Neither calculated nor measured, every value below is a machine-learned model's estimate of what the named method would find. Some random noise has been added.

ML-estimated r2SCAN+rVV10 puts the interfacial work of separation for Pb(001) deposited over 5.2e14 C atoms per square centimetre on Ti-ended Ti2AlC(0001) (211 MAX structure) (remark: this method has passed no lab check, and failed one on pairs that react) at about 2.0 J/m2.
According to ML-estimated HSE06, the interstitial binding energy (relative to the existing neutral cluster and a distant neutral interstitial, positive if bound) for the Cr interstitial held at a vacancy decorated with three In on adjacent substitutional sites in Si (Fd-3m) equals 1.8 eV.
In ML-estimated HSE06, the binding energy (separated minus paired, all defects neutral) associated with As at a site normally held by Zr directly beside an extra O atom between lattice sites in monoclinic ZrO2 is 3.01 eV.
For substitutional Si located at the Ge(001)/Sc3Si5 boundary (remark: an idealized interface), the best-site segregation energy (interface minus semiconductor interior) expected from ML-estimated r2SCAN is 0.45 eV.
With exchange and correlation described by ML-estimated HSE06, the interstitial trapping energy (energy before capture minus energy after, neutral charge states throughout) for the Zr interstitial held at a monovacancy with one Te substituted in its first shell in germanium is 2.7 eV.
When the centre in zinc-blende ZnS resulting from the capture of an extra Zr atom between lattice sites by the S vacancy is treated with ML-estimated HSE06, the binding energy (drop in energy from two distant neutral defects to one neutral pair) is 2.9 eV.
The complex binding energy (sum of the two neutral formation energies minus that of the neutral pair) for a single Ga atom replacing Si immediately neighbouring substitutional In on the Si site in orthorhombic Si2N2O, according to ML-estimated HSE06, is 0.71 eV.
[ML-estimated r2SCAN] The dopant segregation energy (positive if the dopant prefers the semiconductor interior to every interface site) for an interstitial Fe atom at an interface site in the YGe/Si(111) stack (remark: an idealized interface) is -1.57 eV.
For a single N atom replacing Ge at the plane of contact between Ni3Ge and Ge(001) (remark: an idealized interface), the ML-estimated r2SCAN bulk-to-interface segregation energy is -1.9 eV.
The value we adopt for the ML-estimated HSE06 binding energy (separated minus paired, all defects neutral) of In at a site normally held by Y as a nearest neighbour of an extra Al atom between lattice sites in Y2O3 (Ia-3) is about 1.68 eV.
The ML-estimated HSE06 value of the binding energy for the nearest-neighbour configuration of an extra Fe atom between lattice sites and an interstitial W atom in Si (Fd-3m) (remark: all defects neutral) is 1.02 eV.
For reference, the ML-estimated HSE06 incremental binding energy (separate cluster and interstitial minus the combined complex, all neutral) for a single Ni interstitial held at a dopant-vacancy complex of composition BiV in silicon is 2.90 eV.
Note that the ML-estimated HSE06 binding energy for the Nb_i defect and an extra Nb atom between lattice sites side by side in bixbyite Y2O3 (remark: all defects neutral) is 1.7 eV.
In ML-estimated r2SCAN+rVV10, the separation energy per unit area (after relaxation, impurity kept on the side that minimizes the energy) associated with Sn(100) on NbC(001) (rock salt structure) with N impurities at 1.4e15 cm⁻² between them (remark: this method has passed no lab check, and failed one on pairs that react) is 0.2 J/m².
